Rough figures, taken from calculations and perturbed at random

Task: estimate the approximate HSE06 result for a vacancy left by a missing Al atom and Ga substituting for Al side by side in theta-Al2O3.
Answer: transition level above valence band (-1/-2) 1.68 eV

Task: estimate the approximate HSE06 result for F_i in the -1 charge state in Si2N2O (orthorhombic).
Answer: migration barrier (along [0 0 1]) 1.06 eV